formula & symmetry & system & theory & remark & result \\
\hline
Na6GeI8 & Fm-3m & - & ML-r²SCAN+rVV10 & - & average electron effective mass 0.58 m0 \\
(011)-oriented In$_{2}$TeSe$_{2}$ surface & Immm, #71 & - & ML-r²SCAN & - & ionization energy 5.87 eV \\
Si$_{0.28125}$Ge$_{0.71875}$/Zn$_{0.0625}$Mg$_{0.9375}$S$_{0.8125}$Se$_{0.1875}$ on Si(110) & - & - & ML-HSE06 + spin-orbit coupling & this method failed a lab check & VBO (first layer − the second layer) 2.49 eV \\
melt-quenched amorphous La$_{22.8}$B$_{17.2}$O$_{60}$ & - & - & ML-r²SCAN+rVV10 & a learned potential made the glass & per-atom formation energy -3.36 eV atom⁻¹ \\
Si(111)–NbAu$_{2}$ interface & - & - & ML-r²SCAN & - & interfacial energy σ 0.80 J m⁻² \\
Al0.75Ga0.25Sb/In0.0625Al0.9375Sb on GaSb(001) & - & - & ML-HSE06 + spin-orbit coupling & this method failed a lab check & CBO (second layer − the first layer) -0.02 eV \\
ZnNiH$_{6}$SeSF$_{6}$ & R3c, #161 & - & ML-r²SCAN+rVV10 & - & K$_{0}$ 33.6 GPa \\
melt-quenched amorphous SiSbSe (atomic ratio Si:Sb:Se = 28:6:66) & - & - & ML-r²SCAN+rVV10 & a learned potential made the glass & per-atom formation energy -0.36 eV atom⁻¹ \\
body-centered tetragonal In & - & dilute solid solution of chromium & ML-r²SCAN & - & enthalpy of solution from the pure element 0.83 eV \\
melt-quenched amorphous Ge$_{18.7}$Ti$_{14.7}$O$_{66.7}$ & - & - & ML-r²SCAN & a learned potential made the glass & ΔE$_{form}$ -2.47 eV atom⁻¹ \\
YSc3S4O2 & P21/c & at 300 K & ML-r²SCAN & - & isotopically pure lattice thermal conductivity 3.6 W m-1 K-1 \\
HgCdPF & Pmma, #51 & - & ML-r²SCAN+rVV10 & - & shear modulus 12.6 GPa \\
Ni$_{3}$Mg$_{2}$Ga & P$\bar{6}$m2, #187 & - & ML-r²SCAN & - & ρ(300 K) 8.6 uOhm cm \\
Mn$_{6}$ThSe$_{8}$ & Cmmm, #65 & - & ML-r²SCAN & - & shear modulus 31.2 GPa \\
Bi & R$\bar{3}$m, #166 & dilute solid solution of sulfur & ML-r²SCAN+rVV10 & - & enthalpy of solution from the pure element 0.30 eV \\
Y2PtTe2 & R-3m & - & ML-r²SCAN & - & K$_{0}$ 25.0 GPa \\
Pnma Sr2Si(001) on I4/mmm Sr2TiO4(001) & - & - & ML-r²SCAN+rVV10 with HSE06 band edges & - & VBO (film − the substrate) 3.36 eV \\
(100)-oriented RbF·2H$_{2}$O surface & Pmc2$_{1}$, #26 & from the bulk band edges & ML-HSE & - & ionization energy 7.62 eV \\
Be(0001)/Sr$_{2}$TiO$_{4}$(001) interface & - & - & ML-r²SCAN+rVV10 with HSE06 band edges & - & n-type barrier height 1.69 eV \\
InAs$_{0.875}$Sb$_{0.125}$/In$_{0.4375}$Ga$_{0.5625}$Sb on InP(001) & - & - & ML-HSE06 + spin-orbit coupling & this method failed a lab check & CBO (second layer − the first layer) 0.79 eV \\
HfGa$_{4}$Tc$_{2}$Pd & C2, #5 & - & ML-r²SCAN & - & formation energy per atom -0.40 eV atom⁻¹ \\
Sr$_{2}$NiGa$_{8}$ & P4/mmm, #123 & - & ML-r²SCAN & - & predicted electronic band gap 0.00 eV \\
In$_{2}$SbPS$_{6}$ & Cmm2, #35 & T/K = 300 & ML-r²SCAN+rVV10 & - & isotopically pure lattice thermal conductivity 0.90 W m-1 K-1 \\
Pb(001)/SrO-terminated SrTiO$_{3}$(001) interface & - & - & ML-r²SCAN+rVV10 with HSE06 band edges & - & n-type barrier height 1.38 eV \\
MgHfAs$_{2}$ & P$\bar{3}$m1, #164 & - & ML-r²SCAN & - & shear modulus 51 GPa \\
BaGa$_{2}$Sb$_{3}$Au$_{3}$ & P4/mmm, #123 & Ga vacancy migration, path: the easiest & ML-r²SCAN on a learned potential's paths & - & E$_{m}$ 0.98 eV \\
BiScTe & P21/c & - & ML-r²SCAN & - & formation energy per atom -0.92 eV atom⁻¹ \\
AgCu2PSe4 & I-42m & Mg on Cu's site & ML-HSE & further charges may be stable & donor level (+1/0) above E$_{v}$ 1.26 eV \\
Sm$_{3}$Tm$_{3}$GeS$_{11}$ & Pbca, #61 & - & ML-HSE & 4f levels left out & predicted electronic band gap 2.19 eV \\
melt-quenched amorphous GeSbSeS (atomic ratio Ge:Sb:Se:S = 30:20:15:35) & - & - & an ML model of a learned potential & - & mass density 4.17 g/cm3 \\
Ca$_{6}$N$_{3}$HCl$_{2}$ & P$\bar{3}$m1, #164 & - & ML-r²SCAN & - & predicted electronic band gap 2.70 eV \\
C$_{12}$H$_{10}$CrO$_{6}$ & P2$_{1}$, #4 & - & ML-optB86b-vdW & - & formation energy per atom -0.41 eV atom⁻¹ \\